Machine-learning estimates, not calculations

When the nearest-neighbour configuration of the Y_Ge substitutional defect and the K interstitial in quartz-type GeO2 is calculated with ML-HSE06, the association energy for Y_Ge(0) + K_i(+1) → Y_Ge–K_i(+1) is 0.73 eV.

We ran ML-predicted HSE06 on the Si_Ga substitutional defect adjacent to a vacancy on the Ga sublattice in wurtzite GaN and found that its binding energy, neutral complex from neutral partners is 2.66 eV.

When the Re_Sn-Zr_Sn pair in tetragonal rutile SnO2 is calculated with ML-estimated HSE06 (remark: shallow levels aren't counted), the E(+2/+1) − E_VBM is 2.28 eV.

When a H interstitial beside Mo replacing a Ga atom in β-Ga2O3 is calculated with ML-estimated HSE06, the defect-pair binding energy for Mo_Ga(0) + H_i(+1) → Mo_Ga–H_i(+1) is 0.1 eV.